Approximate values: calculated results with some random noise added.

Note on Al replacing Ge or Si at the interface between Si0.5Ge0.5 and the Si(001) substrate (1.69×10¹⁴/cm²) (remark: the alloy is an ordered stand-in): ΔE_seg (Si0.5Ge0.5 bulk → interface) with approximate HSE is 0.08 eV.
Entry for substitutional Mn on the Al or In site at the In0.5Al0.5As/InP(001) heterointerface (1.43×10¹⁴/cm²): approximate r²SCAN ΔE_seg (InP bulk → interface) = -0.1 eV.
The approximate r²SCAN functional places the ΔE_seg (In0.5Ga0.5As bulk → interface) for substitutional Ge on the Ga or In site at the In0.5Ga0.5As/InP(001) heterointerface (1.43×10¹⁴/cm²) at 0.0 eV.
Approximate r²SCAN puts the E(impurity at interface) − E(impurity in bulk Si) for Bi replacing Ge or Si at the interface between Si0.5Ge0.5 and the Si(110) substrate (0.6×10¹⁴/cm²) (remark: the alloy is an ordered stand-in) at -0.01 eV.
At the approximate r²SCAN level, the ΔE_seg (AlN bulk → interface) for AlN on GaN(0001) with Cl incorporated interstitially at the interface (2.85×10¹⁴/cm²) is about -0.5 eV.
Here the ΔE_seg (InP bulk → interface) for Se in place of As or P at the interface of In0.5Ga0.5As on InP(001) (0.72×10¹⁴ per cm²) is given by approximate r²SCAN as 0.0 eV.
